Estimates for ideal, clean interfaces

Compound	Method	Remark	Result
TmMg(100) (Pm3̄m)/CoGe(001) (C2/m) interface	ML-estimated r²SCAN+rVV10	-	separation work 3.93 J/m2
TiB₂(101̄2) (P6/mmm)/PtSn(101̄1) (P6₃/mmc) interface	ML-estimated r²SCAN+rVV10	-	separation work 3.25 J/m2
CuTe(001) (Pmmn)/Au(100) (Fm3̄m) interface	ML-estimated r²SCAN+rVV10	-	separation work 0.89 J/m2
HfS₂(0001) (P3̄m1)/PtS₂(0001) (P3̄m1) interface	ML-estimated r²SCAN+rVV10	-	separation work 0.34 J/m2
Hf(101̄1) (P6₃/mmc)/Ta₂B(101) (I4/mcm) interface	ML-estimated r²SCAN+rVV10	-	separation work 4.34 J/m2
KNdTe₂(101̄4) (R3̄m)/MgGeP₂(110) (I4̄2d) interface	ML-estimated r²SCAN+rVV10	-	separation work 0.52 J/m2
NaHF₂(011̄2) (R3̄m)/HfO₂(001) (Pbca) interface	ML-estimated r²SCAN+rVV10	-	separation work 1.44 J/m2
Co₂FeSi(110) (Fm3̄m)/ZnO(112̄0) (P6₃mc) interface	ML-estimated r²SCAN+rVV10	this method failed a lab check: work of separation	separation work 2.23 J/m2
NdPt₂(110) (Fd3̄m)/CaHCl(001) (P4/nmm) interface	ML-estimated r²SCAN+rVV10	this method failed a lab check: work of separation	separation work 0.5 J/m2
NiSb(101̄0) (P6₃/mmc)/NbN(101̄1) (P6̄m2) interface	ML-estimated r²SCAN+rVV10	-	separation work 2.43 J/m2
C2/m CuAl(001) on I4/mcm Co2B(101)	ML-estimated r²SCAN+rVV10	-	separation work 3.91 J/m2
Pnma Ca3SiO(001) on Fm-3m CdF2(110)	ML-estimated r²SCAN+rVV10	-	separation work 2.16 J/m2
Al₂O₃(0001) (R3̄c)/AgBr(110) (Fm3̄m) interface	ML-estimated r²SCAN+rVV10	-	separation work 1 J/m2
Ru(101̄1) (P6₃/mmc)/Co₂FeAl(111) (Fm3̄m) interface	ML-estimated r²SCAN+rVV10	-	separation work 4.9 J/m2
Ce(111)/Pd₂Si(112̄1) stack	ML-estimated r²SCAN+rVV10	this method has passed no lab check, and failed one on pairs that react	ideal work of separation (W_sep) 2.91 J/m2
PtSe₂(0001) (P3̄m1)/WN(0001) (P6̄m2) interface	ML-estimated r²SCAN+rVV10	-	separation work 1.95 J/m2
Fm-3m Yb(100) on Fm-3m TiN(100)	ML-estimated r²SCAN+rVV10	-	separation work 1.39 J/m2
P3221 SiO2(10-11) on R-3m BaNiF6(10-10)	ML-estimated r²SCAN+rVV10	-	separation work 1.18 J/m2
Ta₅N₆(0001) (P6₃/mcm)/Pd₄Se(100) (P4̄2₁c) interface	ML-estimated r²SCAN+rVV10	-	separation work 3.64 J/m2
Na(110) (Im3̄m)/Pr₂O₂Te(103) (I4/mmm) interface	ML-estimated r²SCAN+rVV10	this method failed a lab check: work of separation	separation work 0.59 J/m2
Ta₂C(0001) (P3̄m1)/Sc₅Ge₃(0001) (P6₃/mcm) interface	ML-estimated r²SCAN+rVV10	-	separation work 3.75 J/m2
Pm-3m Ti3AlC(100) on P-1 Nb2Se9(001)	ML-estimated r²SCAN+rVV10	this method failed a lab check: work of separation	separation work 3.23 J/m2
Ir₂P(111) (Fm3̄m)/Mo₃Ge(110) (Pm3̄n) interface	ML-estimated r²SCAN+rVV10	-	separation work 4.54 J/m2
NbTe₄(100) (P4/mcc)/SnO₂(110) (P4₂/mnm) interface	ML-estimated r²SCAN+rVV10	this method failed a lab check: work of separation	separation work 0.64 J/m2
CoSi₂(110) (Fm3̄m)/PrCd(100) (Pm3̄m) interface	ML-estimated r²SCAN+rVV10	-	separation work 3.06 J/m2
TiRu(110) (Pm3̄m)/Ga₂Se₃(010) (Cc) interface	ML-estimated r²SCAN+rVV10	this method failed a lab check: work of separation	separation work 2.33 J/m2
Pm-3m HoTl(111) on R-3m Bi(0001)	ML-estimated r²SCAN+rVV10	-	separation work 1.54 J/m2
HfN(100) (Fm3̄m)/LaPb₃(110) (Pm3̄m) interface	ML-estimated r²SCAN+rVV10	-	separation work 1.33 J/m2
ThN(100) (Fm3̄m)/GdGaO₃(001) (Pnma) interface	ML-estimated r²SCAN+rVV10	this method failed a lab check: work of separation	separation work 2.09 J/m2
Hf₃Ge(100) (P4₂/n)/TbMg(100) (Pm3̄m) interface	ML-estimated r²SCAN+rVV10	-	separation work 2.96 J/m2
AlF₃(011̄2) (R3̄c)/SrSi₆N₈(100) (Imm2) interface	ML-estimated r²SCAN+rVV10	-	separation work 1.84 J/m2
Pt(111)/Ti-terminated Ti₂GaC(0001) stack	ML-estimated r²SCAN+rVV10	this method has passed no lab check, and failed one on pairs that react	ideal work of separation (W_sep) 6.13 J/m2